Approximate values from a learned model for real and hypothetical materials (not calculations).

the Ag(111)/rutile-type GeO$_{2}$(110) interface was studied in ML-r²SCAN+rVV10 (remark: this method failed a lab check), where its W$_{sep}$ equals 1.02 J/m2. the RuAl(110)/Bi$_{2}$O$_{3}$(−101) interface was studied in ML-r²SCAN+rVV10 (remark: this method failed a lab check), where its W$_{sep}$ equals 1.28 J/m2. the Rh(111)/Sb$_{2}$O$_{3}$(100) interface was studied in ML-r²SCAN+rVV10 (remark: this method failed a lab check), where its W$_{sep}$ equals 0.98 J/m2. Within ML-r²SCAN+rVV10, the Sr(111)/LaGaO$_{3}$(010) interface (remark: this method failed a lab check) is found to have a W$_{sep}$ of 2.71 J/m2. Pt3Sn(111) on B-ended ZrB2(0001) (aluminium diboride structure) was studied in ML-r²SCAN+rVV10 (remark: this method failed a lab check), where its W$_{sep}$ equals 3.70 J/m2. Within ML-r²SCAN+rVV10, the La(111)/β-gallia-type Ga$_{2}$O$_{3}$(010) interface (remark: this method failed a lab check) is found to have a W$_{sep}$ of 3.09 J/m2. the Cd(0001)/ZrC(110) interface was studied in ML-r²SCAN+rVV10 (remark: this method failed a lab check), where its W$_{sep}$ equals 2.38 J/m2. Within ML-r²SCAN+rVV10, the Re(0001)/NaCl(110) interface (remark: this method failed a lab check) is found to have a W$_{sep}$ of 0.60 J/m2. Within ML-r²SCAN+rVV10, the Re(0001)/B-terminated AlB$_{2}$(0001) interface (remark: this method failed a lab check) is found to have a W$_{sep}$ of 4.69 J/m2. Within ML-r²SCAN+rVV10, the Bi(0001)/α-cristobalite-type SiO$_{2}$(001) interface (remark: this method failed a lab check) is found to have a W$_{sep}$ of 0.75 J/m2. the Sc(0001)/OsB$_{2}$(110) interface was studied in ML-r²SCAN+rVV10 (remark: this method failed a lab check), where its W$_{sep}$ equals 4.75 J/m2. the Ag(001)/CaMoO$_{4}$(112) interface was studied in ML-r²SCAN+rVV10 (remark: this method failed a lab check), where its W$_{sep}$ equals 0.58 J/m2.